Machine-learning estimates for known or invented materials (not simulated directly):

When a missing N atom (VN) in Sr6GaN5 (No. 193) is calculated with ML-r2SCAN with HSE06 band edges (remark: further charges may be stable), the (0/+1) donor level above the valence band is 1.37 eV. When a missing Te atom (VTe) in RbPt2Te3 (No. 166) is calculated with ML-HSE (remark: further charges may be stable), the (0/+1) donor level above the valence band is 0.19 eV. When Ga on Mg's site in MgGeO3 (R-3) is calculated with ML-DD-RSH-CAM (remark: further charges may be stable), the (0/+1) donor level above the valence band is 7.13 eV. When Ti on Al's site in GaAlF6 (R-3) is calculated with ML-r2SCAN with HSE06 band edges (remark: further charges may be stable), the (0/+1) donor level above the valence band is 5.63 eV. When a missing Tb atom (VTb) in alpha-terbium metaborate is calculated with ML-DD-RSH-CAM (remark: further charges may be stable; 4f levels left out), the (0/+1) donor level above the valence band is 1.93 eV. We ran ML-r2SCAN with HSE06 band edges on an O atom occupying a P lattice site (OP) in ZnCdSi2P4 (No. 85) (remark: further charges may be stable) and found that its (0/+1) donor level above the valence band is 1.27 eV. When an O atom occupying a N lattice site (ON) in chalcopyrite BeGeN2 is calculated with ML-r2SCAN with HSE06 band edges (remark: further charges may be stable), the (0/+1) donor level above the valence band is 3.63 eV. When a missing As atom (VAs) in AgAsSe (No. 62) is calculated with ML-DD-RSH-CAM (remark: further charges may be stable), the (0/+1) donor level above the valence band is 0.16 eV. When a H interstitial defect (H_{i}) in CuIn2PS2 (No. 119) is calculated with ML-r2SCAN with HSE06 band edges (remark: further charges may be stable), the (0/+1) donor level above the valence band is 0.95 eV. When a Th atom occupying a Pt lattice site (ThPt) in PtTi15O32 (No. 1) is calculated with ML-HSE (remark: further charges may be stable), the (0/+1) donor level above the valence band is 0.50 eV. When a La atom occupying a Sr lattice site (LaSr) in Sr3GeO (No. 62) is calculated with ML-r2SCAN+rVV10 with HSE06 band edges (remark: further charges may be stable), the (0/+1) donor level above the valence band is 0.71 eV. When a F atom occupying a Se lattice site (FSe) in PtGeSe (No. 29) is calculated with ML-r2SCAN with HSE06 band edges (remark: further charges may be stable), the (0/+1) donor level above the valence band is 0.81 eV. When a missing Cl atom (VCl) in Ca3NCl3 (No. 221) is calculated with ML-r2SCAN+rVV10 with HSE06 band edges (remark: further charges may be stable), the (0/+1) donor level above the valence band is 2.28 eV. When antisite Cd on the In sublattice (CdIn) in CdInGaS4 (No. 14) is calculated with ML-r2SCAN+rVV10 with HSE06 band edges (remark: further charges may be stable), the (0/+1) donor level above the valence band is 0.37 eV. When a missing S atom (VS) in lead thiohypodiphosphate (No. 1) is calculated with ML-DD-RSH-CAM (remark: further charges may be stable), the (0/+1) donor level above the valence band is 0.86 eV. We ran ML-DD-RSH-CAM on O vacancy in La3ScTeO8 (Cmc21) (remark: further charges may be stable) and found that its (0/+1) donor level above the valence band is 3.41 eV. When a Pd atom occupying a Se lattice site (PdSe) in GeSb2Se4 (No. 160) is calculated with ML-r2SCAN+rVV10 with HSE06 band edges (remark: further charges may be stable), the (0/+1) donor level above the valence band is 0.08 eV. We ran ML-r2SCAN with HSE06 band edges on a missing Gd atom (VGd) in La17GdO24ICl5 (No. 15) (remark: further charges may be stable) and found that its (0/+1) donor level above the valence band is 0.91 eV. We ran ML-r2SCAN with HSE06 band edges on a missing S atom (VS) in ordered Sc2Se0.5S2.5 (No. 12) (remark: further charges may be stable) and found that its (0/+1) donor level above the valence band is 0.91 eV. We ran ML-r2SCAN with HSE06 band edges on Cs on Dy's site in CsDyZnSe3 (Cmcm) (remark: further charges may be stable; 4f levels left out) and found that its (0/+1) donor level above the valence band is 0.45 eV. When an At atom occupying an O lattice site (AtO) in zinc aluminate (No. 227) is calculated with ML-r2SCAN with HSE06 band edges (remark: further charges may be stable), the (0/+1) donor level above the valence band is 5.05 eV. When F on O's site in MgZn7O8 (P3m1) is calculated with ML-r2SCAN with HSE06 band edges (remark: further charges may be stable), the (0/+1) donor level above the valence band is 2.78 eV. We ran ML-r2SCAN with HSE06 band edges on interstitial O (O_{i}) in Hf2TeO6 (No. 4) (remark: further charges may be stable) and found that its (0/+1) donor level above the valence band is 0.89 eV. When Li on Sr's site in Sr3WO6 (R-3) is calculated with ML-HSE (remark: further charges may be stable), the (0/+1) donor level above the valence band is 0.95 eV. When Cl on S's site in MgSc2S4 (Fd-3m) is calculated with ML-r2SCAN with HSE06 band edges (remark: further charges may be stable), the (0/+1) donor level above the valence band is 2.58 eV. We ran ML-HSE on a Zr atom occupying a La lattice site (Zr_{La}) in LaV2O6(IO3) (No. 57) (remark: further charges may be stable) and found that its (0/+1) donor level above the valence band is 2.86 eV. We ran ML-r2SCAN with HSE06 band edges on a C atom occupying an O lattice site (CO) in CaY2ZrO6 (No. 146) (remark: further charges may be stable) and found that its (0/+1) donor level above the valence band is 3.13 eV. When a vanadium atom occupying an Y lattice site in La3YO6 (No. 148) is calculated with ML-r2SCAN with HSE06 band edges (remark: further charges may be stable), the (0/+1) donor level above the valence band is 3.06 eV. We ran ML-r2SCAN+rVV10 with HSE06 band edges on interstitial Se in SnSe2 (P21/c) (remark: further charges may be stable) and found that its (0/+1) donor level above the valence band is 0.41 eV. When a F atom occupying a Se lattice site (FSe) in Ca5OSe4 (No. 119) is calculated with ML-HSE (remark: further charges may be stable), the (0/+1) donor level above the valence band is 3.13 eV. When an Al atom occupying a Si lattice site (AlSi) in BaSrSi (No. 62) is calculated with ML-r2SCAN with HSE06 band edges (remark: further charges may be stable), the (0/+1) donor level above the valence band is 0.21 eV. We ran ML-HSE on a missing Sr atom (VSr) in Sr4HfO6 (No. 167) (remark: further charges may be stable) and found that its (0/+1) donor level above the valence band is 0.58 eV.